Machine-learning estimates, not calculations

ML-predicted r2SCAN+rVV10 predicts that Sc(0001) on NiSi(111) (MnP structure) (remark: this method has passed no lab check, and failed one on pairs that react) has a reversible work per unit area to separate the interface into two free surfaces of 4 J m⁻².
ML-predicted r2SCAN+rVV10 predicts that P6<sub>3</sub>/mmc MoS<sub>2</sub>(0001)/Fm-3m Ba<sub>2</sub>MgWO<sub>6</sub>(111) has a work per unit area to separate the interface into two free surfaces of 0.51 J m⁻².
ML-predicted r2SCAN+rVV10 predicts that a Ca(111) coating on YAlO<sub>3</sub>(010) (remark: this method failed a lab check: a work of adhesion's change between two substrates) has a reversible work per unit area to separate the interface into two free surfaces of 2.72 J m⁻².
ML-predicted r2SCAN+rVV10 predicts that C2/c LaNbO4(110) on I4/mmm Ca2ZnN2(110) has a work per unit area to separate the interface into two free surfaces of 1.01 J m⁻².
ML-predicted r2SCAN+rVV10 gives P6/mmm HfB2(10-11) on Fm-3m NaF(100) (remark: this method failed a lab check: work of separation) a work per unit area to separate the interface into two free surfaces of 0.68 J m⁻².
ML-predicted r2SCAN+rVV10 gives Pm-3n V<sub>3</sub>Si(100)/P6/mmm NbAu<sub>2</sub>(10-11) a work per unit area to separate the interface into two free surfaces of 3.87 J m⁻².
ML-predicted r2SCAN+rVV10 gives I4mm Pb<sub>2</sub>ZrTiO<sub>6</sub>(110) [perovskite (100)]/Fm-3m CsF(100) a work per unit area to separate the interface into two free surfaces of 1.66 J m⁻².
ML-predicted r2SCAN+rVV10 gives Pm-3m CoAl(110) on P-3m1 TiTe2(0001) a work per unit area to separate the interface into two free surfaces of 1.11 J m⁻².
ML-predicted r2SCAN+rVV10 predicts that P-3m1 PtSe<sub>2</sub>(0001)/C2/c ZnSiO<sub>3</sub>(010) (remark: this method failed a lab check: work of separation) has a work per unit area to separate the interface into two free surfaces of 0.34 J m⁻².
ML-predicted r2SCAN+rVV10 predicts that a Ba(110) coating on rutile-structured GeO<sub>2</sub>(110) (remark: this method failed a lab check: a work of adhesion's change between two substrates) has a reversible work per unit area to separate the interface into two free surfaces of 2.08 J m⁻².
ML-predicted r2SCAN+rVV10 predicts that Fm-3m Co<sub>2</sub>MnSn(100)/P-3m1 CaCd<sub>2</sub>P<sub>2</sub>(10-11) (remark: this method failed a lab check: work of separation) has a work per unit area to separate the interface into two free surfaces of 2.32 J m⁻².
ML-predicted r2SCAN+rVV10 gives Cmce CoGe<sub>2</sub>(110)/Im-3m Ta(110) a work per unit area to separate the interface into two free surfaces of 4.58 J m⁻².